Estimates for ideal, clean interfaces

Crystal & Theory & Remark & Result \\
\hline
Ir(001) on a BaF$_2$(110) substrate & surrogate r²SCAN+rVV10 & this method failed a lab check: a work of adhesion's change between two substrates & ideal work of separation (W$_{sep}$) 0.56 J/m2 \\
Fe(110) on VC(001) (rock salt structure) & surrogate r²SCAN+rVV10 & this method has passed no lab check, and failed one on pairs that react & ideal work of separation (W$_{sep}$) 3.73 J/m2 \\
Fm-3m Ir(100) on I4/mmm Bi2O2Te(112) & surrogate r²SCAN+rVV10 & this method failed a lab check: work of separation & separation work 2.47 J/m2 \\
Fm-3m LiH(100) on P4/nmm LaSF(001) & surrogate r²SCAN+rVV10 & - & separation work 0.33 J/m2 \\